amorphous Sc₀.₈₃B₀.₁₇ (density 2.503 g/cm³) was studied in ML-r2SCAN+rVV10 (remark: a learned potential made the glass), where its Young's modulus equals 76 GPa.

Within ML-r2SCAN+rVV10, amorphous Hf21S79 (remark: a learned potential made the glass) is found to have a Young's modulus of 29 GPa.

amorphous HfAlZrSiOxNy (Hf:Al:Zr:Si = 66:27:4:3, O:N = 67:33) was studied in ML-r2SCAN+rVV10 (remark: a learned potential made the glass), where its Young's modulus equals 163 GPa.

Within ML-r2SCAN+rVV10, amorphous Si₀.₆₄Ta₀.₃₆O₂.₁₈ (remark: a learned potential made the glass) is found to have a Young's modulus of 69 GPa.